Q: What does ML-r²SCAN give for a neutral missing O atom in CaHfS<sub>3</sub>O<sub>12</sub> (R3c) (O-rich chemical potentials)?
A: The defect formation energy is 2.86 eV.

Task: estimate the ML-r2SCAN+rVV10 result for a neutral missing Tl atom in ZrTlCsTe<sub>3</sub> (P2<sub>1</sub>/c) (Tl-rich chemical potentials).
Answer: defect formation energy 1.06 eV

Q: What does ML-r2SCAN+rVV10 give for a neutral Te vacancy in SrPbTe2 (R-3m) (Te-rich)?
A: The defect formation energy is 3.32 eV.

Q: What does ML-r²SCAN give for a neutral missing O atom in ZnCa<sub>2</sub>O<sub>3</sub> (C2/c) (O-rich chemical potentials)?
A: The defect formation energy is 4.81 eV.

Task: estimate the ML-r²SCAN result for a neutral missing Ta atom in AlTa<sub>3</sub>N (Cmcm) (Ta-rich chemical potentials).
Answer: defect formation energy 1.97 eV

Task: estimate the ML-r2SCAN+rVV10 result for a neutral missing Pd atom in La<sub>3</sub>Mg<sub>3</sub>Sb<sub>10</sub>Pd<sub>2</sub> (P6<sub>3</sub>/mcm) (Pd-rich chemical potentials).
Answer: defect formation energy 1.48 eV

Q: What does ML-r²SCAN give for a neutral missing Ga atom in GaN (gallium(III) nitride) (P6<sub>3</sub>mc) (Ga-rich chemical potentials)?
A: The defect formation energy is 7.65 eV.

Task: estimate the ML-r²SCAN result for a neutral missing O atom in Ga<sub>2</sub>Cs<sub>8</sub>O<sub>7</sub> (P2<sub>1</sub>/c) (O-rich chemical potentials).
Answer: defect formation energy 4.14 eV

Q: What does ML-r²SCAN give for a neutral missing Sr atom in SrSbN (P4/nmm) (Sr-rich chemical potentials)?
A: The defect formation energy is 4.45 eV.

Task: estimate the ML-r²SCAN result for a neutral missing O atom in C<sub>7</sub>H<sub>3</sub>NO<sub>4</sub>Pb (P2<sub>1</sub>/c) (O-rich chemical potentials).
Answer: defect formation energy 3.54 eV

Q: What does ML-r²SCAN give for a neutral missing Ag atom in L21 InAg<sub>2</sub>La (Ag-rich chemical potentials)?
A: The defect formation energy is 0.35 eV.

Task: estimate the ML-r²SCAN result for a neutral missing Sr atom in In<sub>8</sub>Ir<sub>4</sub>Sr (R-3m) (Sr-rich chemical potentials).
Answer: defect formation energy 2.50 eV

Q: What does ML-r²SCAN give for a neutral missing Ni atom in AlCu<sub>5</sub>Ni<sub>6</sub> (Ibam) (Ni-rich chemical potentials)?
A: The defect formation energy is 1.13 eV.

Task: estimate the ML-r2SCAN+rVV10 result for a neutral missing S atom in In<sub>2</sub>NaKS<sub>4</sub> (R-3m) (S-rich chemical potentials).
Answer: defect formation energy 3.24 eV

Task: estimate the ML-r²SCAN result for a neutral missing Ir atom in BiIrLi (P-6m2) (Ir-rich chemical potentials).
Answer: defect formation energy -0.38 eV

Q: What does ML-r²SCAN give for a neutral missing Mg atom in HgMgS<sub>2</sub> (R3m) (Mg-rich chemical potentials)?
A: The defect formation energy is 5.45 eV.

Q: What does ML-r²SCAN give for a neutral Ga vacancy in Sc2Ga5Tc2Rh3O19 (P-1) (Ga-rich)?
A: The defect formation energy is 4.51 eV.

Q: What does ML-r²SCAN give for a neutral missing Au atom in VAu<sub>2</sub>Si (Fm-3m) (Au-rich chemical potentials)?
A: The defect formation energy is 0.07 eV.

Task: estimate the ML-r²SCAN result for a neutral missing S atom in AlGaS<sub>3</sub> (R32) (S-rich chemical potentials).
Answer: defect formation energy 2.33 eV

Q: What does ML-r²SCAN give for a neutral Ba vacancy in BaIn2O4 (P6322) (Ba-rich)?
A: The defect formation energy is 9.39 eV.

Task: estimate the ML-r2SCAN+rVV10 result for a neutral Pd vacancy in Ge4Pd4Se9S3 (R-3) (Pd-rich).
Answer: defect formation energy 2.30 eV

Task: estimate the ML-r²SCAN result for a neutral Sc vacancy in ScB12 (Fm-3m) (Sc-rich).
Answer: defect formation energy 5.37 eV

Task: estimate the ML-r²SCAN result for a neutral missing O atom in Zr<sub>2</sub>O<sub>3</sub>Se (P4/nmm) (O-rich chemical potentials).
Answer: defect formation energy 6.00 eV

Q: What does ML-r²SCAN give for a neutral Fe vacancy in FePt8 (I4/mmm) (Fe-rich)?
A: The defect formation energy is 2.02 eV.

Task: estimate the ML-r²SCAN result for a neutral missing Co atom in Co<sub>9</sub>V<sub>2</sub>U (R3m) (Co-rich chemical potentials).
Answer: defect formation energy 1.44 eV

Q: What does ML-r²SCAN give for a neutral missing Si atom in Ti<sub>2</sub>PSi<sub>3</sub> (Pmmn) (Si-rich chemical potentials)?
A: The defect formation energy is 0.97 eV.

Q: What does ML-r²SCAN give for a neutral missing C atom in NbTiC<sub>2</sub> (R-3m) (C-rich chemical potentials)?
A: The defect formation energy is 0.32 eV.

Task: estimate the ML-r²SCAN result for a neutral missing Rh atom in Al<sub>3</sub>Rh (Pm-3m) (Rh-rich chemical potentials).
Answer: defect formation energy 2.99 eV

Task: estimate the ML-r²SCAN result for a neutral missing Pd atom in CuPdY (P-6m2) (Pd-rich chemical potentials).
Answer: defect formation energy 1.70 eV

Q: What does ML-r²SCAN give for a neutral missing Y atom in YP<sub>3</sub> (P-1) (Y-rich chemical potentials)?
A: The defect formation energy is 6.25 eV.

Q: What does ML-r²SCAN give for a neutral missing Zr atom in Ni<sub>3</sub>Zr<sub>4</sub>As<sub>8</sub> (Pbcm) (Zr-rich chemical potentials)?
A: The defect formation energy is 3.73 eV.

Q: What does ML-r2SCAN+rVV10 give for a neutral missing La atom in PtLaSb<sub>2</sub> (P4/nmm) (La-rich chemical potentials)?
A: The defect formation energy is 4.84 eV.